# Approximate values from a learned model for real and hypothetical materials (not calculations)

Within ML-HSE06, Mn2SnSe4 (1 1 0) in #65 (from the bulk band edges) is found to have a valence band maximum below the vacuum level of 5.41 eV.